Neural-network predictions:

With ML-RPBE, we obtain for the (11-21) face of Sc6CuTe2 [#189] an adsorption energy of H by RPBE of -1.07 eV.
Calculations on K0.5Na0.5NbO3/PbTi0.25Ge0.75O3, strained to NaSbO3 (001) with an ML model of a dielectric-dependent hybrid+SOC (remark: this method failed a lab check) yield a hole barrier from the first layer into the second of -1.04 eV.
With ML-r2SCAN+rVV10, we obtain for Fm-3m LiI(111) on a Pnma IrSi(101) substrate (remark: this method failed a lab check) a work of separation of 0.65 J/m².
With ML-DFT (r2SCAN), we obtain for Sc3Os2TaN6 [#12] a bulk modulus of 274 GPa.
With ML-r2SCAN+D3, we obtain for amorphous Ga30Ge18Te52 (remark: a learned potential made the glass) a formation energy of -0.18 eV/atom.
Calculations on Co3O [#162] with ML-DFT (r2SCAN) yield a phonon-limited resistivity at 300 K of 29.2 μΩ cm.
With ML-r2SCAN+rVV10 with HSE06 band edges, we obtain for an Im-3m Nb(110)/Pnma LaRhO3(100) Schottky contact, lattice match 2 (remark: this method failed a lab check) an electron barrier of 0.60 eV.
Calculations on a Zn antisite on the Cd site (Zn(Cd)) in ordered Cd0.5Zn0.5Te [#122] (defect formation energy minimized over growth conditions) with ML-r2SCAN+rVV10 with HSE06 band edges (remark: further charges may be stable) yield a formation energy with Fermi level in mid gap of 0.03 eV.
Calculations on Se in dilute solid solution in Rh with ML-DFT (r2SCAN) yield a heat of solution from its element of 1.02 eV.
Calculations on the (110) face of Pd2Ga [#60] with an ML model of the study of adsorption in HSE06+D4 (starting from r2SCAN's structures) yield an adsorption energy of NH3 by HSE06+D4 of -0.87 eV.
Calculations on Al on Na's site in Na2(OH)I [Pnma] with ML-hybrid DFT (HSE06) (remark: further charges may be stable) yield a transition level above valence band (+1/0) of 4.09 eV.
Calculations on amorphous Mg0.5Si0.41Ta0.09O0.855N0.46 with ML-DFT (r2SCAN) (remark: a learned potential made the glass) yield a formation energy of -2.24 eV/atom.
With ML-r2SCAN+rVV10, we obtain for the (10-17) surface of Sc2SiTe [R-3m] a surface energy of 0.92 J/m2.
With ML-DFT (r2SCAN), we obtain for YMg5Ga2 [#71] a plasma frequency of 4.46 eV.
Calculations on the (111) face of Ra2InSbO6 [#225] (from the bulk band edges) with ML-hybrid DFT (HSE06) yield an ionization energy of 5.28 eV.
With ML-r2SCAN+rVV10, we obtain for single-layer PtTe2 supported on IrO2(110) a unrelaxed work of separation of 1.19 J/m².
Calculations on the (11-2) face of Ga2SiS5 [#2] with ML-DFT (r2SCAN) yield an ionization energy of 6.47 eV.
With ML-DFT (r2SCAN), we obtain for Ga in dilute solid solution in Nb a heat of solution from its element of -0.79 eV.
Calculations on RhIn on AlGaN2(0001) with ML-r2SCAN with HSE06 band edges (remark: this method failed a lab check) yield an electron barrier of 1.55 eV.
Calculations on LuCaAlO4 [#62] with ML-hybrid DFT (HSE06) (remark: without LO-TO splitting) yield a top optical phonon of 821 cm-1.
With an ML model of a learned potential, we obtain for amorphous Si73Y14Mg13 oxide a density of 2.69 g/cm³.
With ML-DFT (r2SCAN), we obtain for Ho4O4(BO3)Cl [#6] a shear modulus of 58 GPa.
Calculations on the (11-20) face of Cd2MgTe2Se [#156] with ML-r2SCAN+rVV10 yield an ionization energy of 5.77 eV.
Calculations on the (010) face of B2P2O7F2 [#5] (from the bulk band edges) with ML-DFT (r2SCAN) yield an ionization energy of 9.87 eV.